Approximate values: calculated results with some random noise added.

At the approximate r2SCAN+rVV10 with HSE06 band edges level, the valence band step from PtSeS to WS2 for a PtSeS/WS2 van der Waals heterostructure (remark: this method failed a lab check: barrier for holes) is about 0.7 eV.
We report the approximate HSE06 (+2/+1) charge transition level above the VBM for a pair made of a B-on-Al substitution and a Si-on-Al substitution in wurtzite AlN as about 0.23 eV.
Note that the approximate r2SCAN+rVV10 with HSE06 band edges conduction band step from In2Se3-down to BiI3 for BiI3 on In2Se3-down is about -0.97 eV.
At the approximate r2SCAN level, the segregation free energy at grain boundaries (ΔF_seg) for Zr in Ir at 750 K is -0.76 eV.
For the SiGe (001)/PtGe interface, the electron Schottky barrier expected from approximate r2SCAN with HSE06 band edges is 0.84 eV.
For the pair binding energy for neutral defects (energy cost of separating the pair) of a pair made of a Cl-on-O substitution and a Mg-on-Cu substitution in cuprite (Cu2O) (remark: Cl_O–Mg_Cu(0) can rearrange into a lower defect; Cl_O–Mg_Cu can rearrange into a lower defect), approximate HSE06 yields 1.45 eV.
